NiSi/diamond (111) metal-semiconductor junction by ML-r²SCAN => interfacial energy 3.30 J/m²
amorphous Si0.6Ti0.4O1.13N0.58 by ML-r²SCAN (remark: a learned potential made the glass) => ΔE_form -2.24 eV atom⁻¹
TiAl (101) in contact with La2SiO5 (100) by ML-r2SCAN+rVV10 (remark: this method failed a lab check) => reversible work per unit area to separate the interface into two free surfaces 1.28 J/m²
Fm-3m Pt(111) on Fm-3m K2S(111) by ML-r2SCAN+rVV10 with HSE06 band edges (remark: this method failed a lab check) => n-type SBH 1.90 eV
Au alloyed with Sb (T = 900 K) by ML-r²SCAN => Gibbs energy of GB segregation -0.33 eV
HfTiSi (P4/nmm) by ML-PBEsol + SOC => bulk resistivity at room temperature 23.0 μΩ cm
hexagonal Na2S2 (P-62m), (21-31) slab, from the bulk band edges by ML-HSE => ionization potential 4.34 eV
amorphous In2O3/Al2O3-doped ZnO (11.5 mol% In2O3 and 9.7 mol% Al2O3) by ML-r²SCAN (remark: a learned potential made the glass) => dielectric constant κ (static) 12.4
tetragonal Pr4O8AsBr (P42/m) by ML-r²SCAN => mh* 5.1 m0
P4/nmm NdOBr(001) on P63/mmc WS2(0001) by ML-r2SCAN+rVV10 with HSE06 band edges (remark: 4f levels left out) => hole barrier from NdOBr into WS2 -2.31 eV
orthorhombic YScO3 (100) on an InSe (0001) (P63/mmc) substrate by ML-r2SCAN+rVV10 with HSE06 band edges => hole barrier from YScO3 into InSe -1.26 eV
amorphous C0.54B0.38H0.08 (mass density 1.820 g cm⁻³) by ML-r2SCAN+rVV10 (remark: a learned potential made the glass) => tensile modulus 173 GPa
monoclinic Ce2YGe7AsIr3 (P21/m) by ML-r²SCAN (remark: without LO-TO splitting) => highest-frequency Γ mode without LO–TO splitting 277 cm⁻¹
kesterite-type ZnCu2GeTe4 by ML-DD-r2SCANH with spin-orbit coupling => predicted band gap 0.40 eV
amorphous Hf47Al23B18Si12 by ML-r²SCAN (remark: a learned potential made the glass) => per-atom formation energy -0.38 eV atom⁻¹
monoclinic NiMg4Ba4O9 (C2/m), (10-1) slab by ML-r²SCAN => ionization potential 2.90 eV